# Approximate values from a learned model for materials that may not exist

ML-r2SCAN with HSE06 band edges gives FeB$_4$ deposited on AlN(0001) (remark: this method failed a lab check) an electron barrier of 2.44 eV.

ML-r2SCAN+rVV10 predicts that C$_{20}$H$_{19}$VO$_4$S (P1) has a mean electron effective mass of 16.7 m_e.

ML-r2SCAN+rVV10 gives the (10$\bar{1}$1) surface plane of K$_4$ScPu$_3$O$_8$ (potassium scandium plutonium oxide) (R$\bar{3}$m) a surface energy of 0.84 J/m2.

ML-r2SCAN predicts that Sr$_6$Zr$_2$Ti$_8$Al$_3$Pt$_2$ (Imm2) has a plasma frequency of 1.60 eV.

ML-HSE06 + SOC gives GaAs0.1875Sb0.8125/Zn0.5Cd0.5Se0.375Te0.625 on GaSb(001) (remark: this method failed a lab check) a hole barrier from the first layer into the second of 0.84 eV.

ML-r2SCAN+rVV10 predicts that I4/mmm In(101) on P21/c XeF4(10-2) (remark: this method failed a lab check) has a work of separation of 3.32 J/m².

ML-HSE06 + SOC gives GaP0.375Sb0.625/In0.125Al0.875Sb on GaAs(110) (remark: this method failed a lab check) an electron barrier from the first layer into the second of -0.29 eV.

ML-r2SCAN+rVV10 gives 56.1HfO$_2$–17Ta$_2$O$_5$–21.1TiO$_2$–5.8ZrO$_2$ glass (mol%) (remark: a learned potential made the glass) a formation energy of -3.44 eV/atom.